Within ML-r2SCAN+rVV10 with HSE06 band edges, cubic perovskite rubidium germanium iodide (110) on top of cubic potassium manganese fluoride (110), coincidence cell 2 is found to have a valence band step from KMnF₃ to RbGeI₃ of 2.13 eV.
Within ML-r2SCAN+rVV10 with HSE06 band edges, trigonal tin disulfide (0001) on top of tetragonal strontium disulfide (100) is found to have a valence band step from SrS₂ to SnS₂ of -1.88 eV.
Within ML-r2SCAN+rVV10 with HSE06 band edges, P63mc AlN(10-10) on I-4 ZnGa2Te4(100) is found to have a valence band step from ZnGa₂Te₄ to AlN of -1.34 eV.
Within ML-r2SCAN+rVV10 with HSE06 band edges, cubic perovskite potassium tantalate (100) on top of grossite calcium dialuminate (100) is found to have a valence band step from CaAl₄O₇ to KTaO₃ of 0.04 eV.
Within ML-r2SCAN+rVV10 with HSE06 band edges, rhombohedral MgPdF₆ (011̄2) on top of orthorhombic Bi₂MoO₆ (120) is found to have a valence band step from Bi₂MoO₆ to MgPdF₆ of -2.67 eV.
cubic calcium oxide (100) on top of hexagonal gallium nitride (112̄0) was studied in ML-r2SCAN+rVV10 with HSE06 band edges, where its valence band step from GaN to CaO equals -1.04 eV.
tetragonal AgLaOS (001) on top of tetragonal Bi₂OS₂ (001) was studied in ML-r2SCAN+rVV10 with HSE06 band edges, where its valence band step from Bi₂OS₂ to AgLaOS equals 0.69 eV.
trigonal hafnium diselenide (0001) on top of monoclinic Ag₂SiS₃ (001) was studied in ML-r2SCAN+rVV10 with HSE06 band edges, where its valence band step from Ag₂SiS₃ to HfSe₂ equals -0.01 eV.